Estimates, from a fitted model

Columns: ML-estimated lattice constant a [Å]; ML-estimated volume modulus [GPa]; ML-estimated melting point [kelvins]
B6CaN12Sr8 (Pm-3m, #221) is 7.67, 79, 1625
Cu2P4Sr3Zn2 (P-3m1) is 4.083, 69, 1444
NbReTaVW (Im-3m, #229) is 4.072, 245, 2472
VGe (Pm-3m) is 4.274, 147, 1623
Ni0.89Fe0.11Al2O4 (Fd-3m) is 8.37, 215, 2107
AlAs0.96N0.04 (F-43m) is 5.833, 77, 1798
Ru2Sn2Tb (I4/mmm, #139) is 4.416, 116, 1842
Mg2Mn0.95Ni0.05O (Fm-3m, #225) is 5.239, 86, 1460
B2PtRb2 (P-3m1, #164) is 5.935, 29.9, 1136
AuEuTe (P6_3/mmc, #194) is 4.973, 49.1, 1445
Ag2BrCuH2Pb2S2 (I4_1/acd, #142) is 8.54, 39.8, 783
As2BaMg2Se8 (R-3, #148) is 8.53, 30.2, 987
Li6NiO4 (P4_2/nmc, #137) is 5.105, 88, 1515
BiH6Li2Na (Fm-3m, #225) is 7.24, 22.2, 602
HoPPt (P-6m2, #187) is 4.190, 137, 2034
Co11EuTi (I4/mmm, #139) is 8.62, 149, 1517
As4Cs2O14Pb3 (P4/n, #85) is 8.19, 30.3, 1043
Mn0.91Zn0.09TiO3 (R-3) is 5.065, 174, 1715
F6InMnNa (P321, #150) is 7.78, 55, 1057
CdMn3N (Pm-3m, #221) is 3.950, 127, 1378
LuCd2 (I4/mmm) is 4.387, 66, 1312
CaGe2O8Te3 (P-3m1, #164) is 7.55, 45.3, 1161
Mn3Sr7 (P6_3mc, #186) is 9.73, 18.9, 916
Cl6HgK4 (R-3c, #167) is 12.22, 16.2, 749